A fitted model's guesses for materials that may not exist:

When Ga(010) on Ti-ended CaTiO$_3$(010) is calculated with ML-r2SCAN+rVV10 with HSE06 band edges, the barrier height Φ$_{Bn}$ is 0.35 eV. We ran ML-r2SCAN+rVV10 with HSE06 band edges on TiAl(101) on CdF$_2$(110) and found that its barrier height Φ$_{Bn}$ is -0.07 eV. We ran ML-r2SCAN+rVV10 with HSE06 band edges on Co(0001) on NaF(110) and found that its barrier height Φ$_{Bn}$ is 3.36 eV. When Cu(001) on CaTiO$_3$(100) is calculated with ML-r2SCAN+rVV10 with HSE06 band edges, the barrier height Φ$_{Bn}$ is 0.18 eV. When Pt(111) on Cu$_2$O(111) is calculated with ML-r2SCAN+rVV10 with HSE06 band edges, the barrier height Φ$_{Bn}$ is 1.19 eV. When Sr(111) on SrHfO$_3$(001) is calculated with ML-r2SCAN+rVV10 with HSE06 band edges, the barrier height Φ$_{Bn}$ is 0.89 eV. When Nb(110) on MgWO4(010) (wolframite structure) is calculated with ML-r2SCAN+rVV10 with HSE06 band edges, the barrier height Φ$_{Bn}$ is 0.51 eV. We ran ML-r2SCAN+rVV10 with HSE06 band edges on CuAu(101) on ScN(001) and found that its barrier height Φ$_{Bn}$ is 0.00 eV. We ran ML-r2SCAN+rVV10 with HSE06 band edges on Sb(0001) on AlF$_3$(01−12) and found that its barrier height Φ$_{Bn}$ is 1.79 eV. We ran ML-r2SCAN+rVV10 with HSE06 band edges on Fe(110) on KCl(110) (rock salt structure) and found that its barrier height Φ$_{Bn}$ is 2.16 eV. When CuZn(110) on Al-ended LiAlO$_2$(101) is calculated with ML-r2SCAN+rVV10 with HSE06 band edges, the barrier height Φ$_{Bn}$ is 3.12 eV. We ran ML-r2SCAN+rVV10 with HSE06 band edges on Au(001) on La$_2$SiO$_5$(−101) and found that its barrier height Φ$_{Bn}$ is 3.55 eV. We ran ML-r2SCAN+rVV10 with HSE06 band edges on Ni(111) on KCl(110) (rock salt structure) and found that its barrier height Φ$_{Bn}$ is 2.52 eV. When Ru(0001) on LaOBr(001) is calculated with ML-r2SCAN+rVV10 with HSE06 band edges, the barrier height Φ$_{Bn}$ is 1.48 eV. When Rh(111) on LiAlO$_2$(100) is calculated with ML-r2SCAN+rVV10 with HSE06 band edges, the barrier height Φ$_{Bn}$ is 2.71 eV. When Pb(111) on GeO2(110) (rutile structure) is calculated with ML-r2SCAN+rVV10 with HSE06 band edges, the barrier height Φ$_{Bn}$ is 0.34 eV.